Estimates for ideal, clean interfaces

At the ML-predicted r²SCAN+rVV10 level, HfSi(210) (FeB structure) covered by Mg(0001) (remark: this method has passed no lab check, and failed one on pairs that react) shows an ideal work of separation (W$_{sep}$) of 1.98 J/m2.
At the ML-predicted r²SCAN+rVV10 level, Zr(10$\bar{1}$1) grown on WC(11$\bar{2}$0) shows a separation work of 4.79 J/m2.
According to ML-predicted r²SCAN+rVV10, SiO$_{2}$(110) [I$\bar{4}$2d] grown on MgI$_{2}$(0001) has a separation work of 0.22 J/m2.
At the ML-predicted r²SCAN+rVV10 level, Pm-3m NiAl(110) on Pm-3m VIr3(110) shows a separation work of 4.25 J/m2.
According to ML-predicted r²SCAN+rVV10, Si(100) grown on MgO$_{2}$H$_{2}$(0001) has a separation work of 0.3 J/m2.
At the ML-predicted r²SCAN+rVV10 level, CuAlTe$_{2}$(110) grown on Si(111) shows a separation work of 1.59 J/m2.
At the ML-predicted r²SCAN+rVV10 level, PdTe(10$\bar{1}$0) grown on ZrRh$_{3}$(100) shows a separation work of 2.58 J/m2.
At the ML-predicted r²SCAN+rVV10 level, P-3m1 TiSe2(0001) on P6/mmm LaCu2(10-10) shows a separation work of 1.79 J/m2.
At the ML-predicted r²SCAN+rVV10 level, ScNi$_{2}$(111) grown on VB$_{2}$(10$\bar{1}$2) shows a separation work of 4.43 J/m2.
At the ML-predicted r²SCAN+rVV10 level, Sb$_{2}$Se$_{3}$(101) grown on tetragonal BaTiO$_{3}$(110) shows a separation work of 0.54 J/m2.
According to ML-predicted r²SCAN+rVV10, NiGe(001) grown on Nb$_{3}$Te(100) has a separation work of 3.41 J/m2.
According to ML-predicted r²SCAN+rVV10, Fd-3m YRh2(110) on P63/mmc CrSb(0001) has a separation work of 3.24 J/m2.
According to ML-predicted r²SCAN+rVV10, TiO$_{2}$(001) (brookite structure) covered by Au(111) (remark: this method failed a lab check: a work of adhesion's change between two substrates) has an ideal work of separation (W$_{sep}$) of 0.64 J/m2.
At the ML-predicted r²SCAN+rVV10 level, NbGe$_{2}$(10$\bar{1}$0) grown on BeSe(100) (remark: this method failed a lab check: work of separation) shows a separation work of 1.49 J/m2.
According to ML-predicted r²SCAN+rVV10, tetragonal PbTiO$_{3}$(210) grown on CaIn$_{2}$P$_{2}$(10$\bar{1}$0) has a separation work of 0.71 J/m2.
At the ML-predicted r²SCAN+rVV10 level, InGaN$_{2}$(100) [wurtzite (11-20)] grown on ZnO(11$\bar{2}$0) shows a separation work of 3.43 J/m2.
According to ML-predicted r²SCAN+rVV10, PdCoO$_{2}$(01$\bar{1}$5) grown on Fe$_{2}$B(001) has a separation work of 3.07 J/m2.
According to ML-predicted r²SCAN+rVV10, SiO$_{2}$(001) [P4$_{1}$2$_{1}$2] grown on TiS$_{3}$(001) has a separation work of 0.35 J/m2.
At the ML-predicted r²SCAN+rVV10 level, P63/mmc Ti(10-11) on I4/mmm Hf3Te2(001) shows a separation work of 1.93 J/m2.
At the ML-predicted r²SCAN+rVV10 level, ZrSe$_{3}$(001) grown on Rb$_{2}$PtC$_{2}$(10$\bar{1}$0) shows a separation work of 0.41 J/m2.
According to ML-predicted r²SCAN+rVV10, Ti$_{2}$N(110) grown on Ca(111) has a separation work of 1.83 J/m2.
According to ML-predicted r²SCAN+rVV10, ZrH$_{2}$(101) grown on Mg$_{2}$Si(111) (remark: this method failed a lab check: work of separation) has a separation work of 1.14 J/m2.
According to ML-predicted r²SCAN+rVV10, Sc-ended ScB$_{2}$(0001) (aluminium diboride structure) covered by Au(111) (remark: this method has passed no lab check, and failed one on pairs that react) has an ideal work of separation (W$_{sep}$) of 3.41 J/m2.
At the ML-predicted r²SCAN+rVV10 level, CuAu$_{3}$(111) grown on Mg(0001) shows a separation work of 2.43 J/m2.
According to ML-predicted r²SCAN+rVV10, Ti$_{2}$N(110) grown on Au(100) has a separation work of 4.42 J/m2.
According to ML-predicted r²SCAN+rVV10, P63/mmc Lu(0001) on Fdd2 Sr3P4(100) (remark: this method failed a lab check: work of separation) has a separation work of 2.27 J/m2.
At the ML-predicted r²SCAN+rVV10 level, P6/mmm YGa2(10-11) on P21/m HfTe3(001) shows a separation work of 1 J/m2.
At the ML-predicted r²SCAN+rVV10 level, P6/mmm HfB2(11-20) on Pm-3n Nb3Sn(100) shows a separation work of 4.75 J/m2.
At the ML-predicted r²SCAN+rVV10 level, PdCoO$_{2}$(0001) grown on Ti$_{2}$O(0001) shows a separation work of 7.42 J/m2.
At the ML-predicted r²SCAN+rVV10 level, ZrGe(001) grown on YZn(100) shows a separation work of 2.51 J/m2.
According to ML-predicted r²SCAN+rVV10, Pnnm CaBr2(110) on R-3c Al2O3(11-23) has a separation work of 0.9 J/m2.
At the ML-predicted r²SCAN+rVV10 level, Ca$_{3}$PN(110) grown on CuGaS$_{2}$(101) shows a separation work of 1 J/m2.